Machine-learning estimates for materials that may not exist (not first-principles results)

ML-DFT-r2SCAN run on rhombohedral NiAu2In2 (R-3m, no. 166) finished: cohesive energy with SOC = 3.38 eV/atom
ML-r²SCAN+rVV10 run on Ga2AlAsTe3 (Cc) finished: cohesive energy with SOC = 3.22 eV/atom